# Neural-network predictions (not simulated directly)

Within ML-r²SCAN, Ca₂Zr₆OF₂ (space group I4/mmm) is found to have a worst-axis ρ0λ of 68 ×10⁻¹⁶ Ω m².

Sr₃FeRh₂O₉ (space group Cm) was studied in ML-r2SCAN+U, where its worst-axis ρ0λ equals 73 ×10⁻¹⁶ Ω m².